Approximate values from a learned model for known or invented materials (not simulated directly).

lanthanum yttrium germanide La6YGe in P4/mmm by ML-r2SCAN → ρλ product along the best axis 17.7 ×10⁻¹⁶ Ω m²
strontium niobium sulfide SrNb2S4 in Pbcm, neutral S monovacancy, S-rich by ML-r2SCAN → ΔM_tot 0.00 μ_B
cesium potassium oxide CsKO in P2_13 by ML-HSE06 → estimated direct band gap 3.11 eV
lithium titanium nitride LiTi3N4 in Pm-3m by ML-r2SCAN → heat of formation with spin-orbit effects included -1.65 eV per atom
SnMgCaSr3O8 in P1 by ML-r2SCAN → sub-bandgap reflectance 0.097
InxGa1−xAs (x = 0.875)/AlxGa1−xAs (x = 0.5) heterojunction on InP(001) by ML-HSE06 + SOC → estimated band gap E_g of Al0.5Ga0.5As 1.42 eV
strontium yttrium copper silicide SrYCuSi3 in Fmmm by ML-r2SCAN → shear sound velocity 3.80 km s⁻¹
RbHfZn11Te5Ru6 in P4/mmm by ML-r2SCAN → DOS(E_F) 0.305 per eV per atom